Estimated by a model fitted to DFT

hexagonal MgTe(11-20) covered by CsCl-type ErMg(110) by ML-r2SCAN+rVV10 (remark: this method failed a lab check: work of separation) -> work per unit area to separate the interface into two free surfaces 1.11 J/m²
orthorhombic ZrTe5(010) covered by rhombohedral PtTe(0001) by ML-r2SCAN+rVV10 -> work per unit area to separate the interface into two free surfaces 0.3 J/m²
Ir(111)/Sn-terminated Zr2SnC(0001) (211 MAX type) by ML-r2SCAN+rVV10 (remark: this method has passed no lab check, and failed one on pairs that react) -> reversible work per unit area to separate the interface into two free surfaces 3.81 J/m²
monoclinic Ta2O5(100) covered by face-centered cubic Al(100) by ML-r2SCAN+rVV10 (remark: this method failed a lab check: work of separation) -> work per unit area to separate the interface into two free surfaces 0.91 J/m²
Pnma ZrPtGe(001) on P63/mmc InSe(0001) by ML-r2SCAN+rVV10 (remark: this method failed a lab check: work of separation) -> work per unit area to separate the interface into two free surfaces 0.89 J/m²
C2/m NbAs2(20-1) on R-3 CrI3(0001) by ML-r2SCAN+rVV10 (remark: this method failed a lab check: work of separation) -> work per unit area to separate the interface into two free surfaces 0.4 J/m²
Pnnm CrB4(001) on Fm-3m ThP(100) by ML-r2SCAN+rVV10 -> work per unit area to separate the interface into two free surfaces 2.32 J/m²
cubic Mg2Sn(111) covered by body-centered cubic Ta(111) by ML-r2SCAN+rVV10 (remark: this method failed a lab check: work of separation) -> work per unit area to separate the interface into two free surfaces 3.05 J/m²